None of the values below was calculated or measured; each is a machine-learned estimate of what the named method would yield. Some random noise has been added.

As for the (Co_i + Re_Ge) complex in diamond-cubic Ge (Fd-3m, no. 227), the binding energy (neutral defects, energy cost of separating the pair) with estimated HSE06 comes out at 1.9 eV.
Going by estimated HSE06, the pairing energy for neutral defects (positive means attraction) for the (B_{i}–C_{i}) defect complex in α-germanium should be 3.3 eV.
The predicted bulk-to-interface transfer energy (dopant energy at the best interface site minus that in the semiconductor) for one C atom in place of a host Ge atom sitting between the C49-TiSi2 film and the Ge (001) surface (remark: an idealized interface), using estimated r2SCAN, is -1.0 eV.
The binding energy (positive if they attract) (between neutral defects) for a substitutional tungsten impurity at the silicon site adjacent to hydrogen in an interstitial position in sinoite (disilicon dinitride oxide), according to estimated HSE06, is 4.4 eV.
Our estimated HSE06 estimate of the binding energy (positive if they attract) (between neutral defects) for the complex formed by Na at an interstitial site and a Ti vacancy defect in anatase TiO2 is about 5.4 eV.
Question: For a scandium–manganese defect pair (Sc$_{\mathrm{i}}$–Mn$_{\mathrm{Ga}}$) in InGaZnO$_4$ (No. 10, ordered alloy phase), what is the binding energy (positive if they attract) (between neutral defects) in estimated HSE06? Answer: 0.40 eV.
Result for Al (111) on TiSi-terminated Ti5Si3 (0001) with 6.3e14 Mn atoms per square centimetre where the two meet (remark: this method has passed no lab check, and failed one on pairs that react), estimated r²SCAN+rVV10 level, relaxed film-substrate work of separation: about 3.2 J m-2.
In estimated HSE06, the binding energy (positive if they attract) (between neutral defects) associated with a defect pair of interstitial manganese and nitrogen replacing oxygen in hexagonal La2O3 is about 3.9 eV.
Note on the Agᵢ–Sc_Si pair in zinc-blende SiGe (ordered alloy): complex binding energy (positive = bound) for neutral defects with estimated HSE06 is 1.5 eV.
As for a complex of a H atom occupying an O lattice site and a Li atom occupying a La lattice site (HO–LiLa) in hexagonal lanthana (P-3m1, trigonal), the binding energy of the complex for neutral pair from neutral constituents (positive = bound) with estimated HSE06 comes out at about 1.59 eV.
This section concerns an interface holding an amount of B equivalent to 0.59 ML between Nb (110) and BaF2 (110) (remark: not checked against measurements), whose work of adhesion (energy per area to part the interface into relaxed surfaces, leaving the impurity where the energy is lower) in estimated r2SCAN is 0.53 J m-2.
The estimated r2SCAN data give the work of separation (relaxed separated slabs minus the joined interface, per unit area, with the impurity on its preferred side) for an interface holding F at a dose of 4.2e14 cm^-2 between V (110) and K-terminated KMgF3 (001) (remark: not checked against measurements) as 0.2 J m-2.
For a substitutional Ru impurity at the Si site paired with a Pd interstitial defect (Ru_Si–Pd_i) in zinc-blende Si0.5Ge0.5 (modeled as an ordered alloy), estimated HSE06 gives the complex binding energy for neutral defects (isolated defects minus complex) as 1.8 eV.
For the interfacial segregation energy (energy at the preferred interface site, taking the semiconductor interior as zero) for a substitutional Be atom at the V3Sn/Si (110) interface (remark: an idealized interface), the estimated r2SCAN value is -2.3 eV.
Within estimated HSE06, the neutral-pair binding energy (positive when the pair is more stable than its separate neutral parts) for single-layer WSe2 with Au on the W sublattice sitting right next to Hf substituting for W comes to 1.4 eV.
The estimated r2SCAN interface segregation energy (lowest-energy interface site minus semiconductor bulk site) for the Ti2Pd3/Si (001) interface with an extra Fe atom between lattice sites (remark: an idealized interface) is -1.5 eV.
In this work, the interfacial segregation energy (energy at the preferred interface site, taking the semiconductor interior as zero) for N on a host lattice site at the boundary between Si (110) and a film of PdSn4 (relaxed from COD 1536196) (remark: an idealized interface) at the estimated r2SCAN level is -2.3 eV.
When Cr on a lattice site neighboring the vanadium interstitial in Si-I is treated with estimated HSE06, the binding energy (> 0 is attractive) for neutral pair from neutral constituents is 2.9 eV.
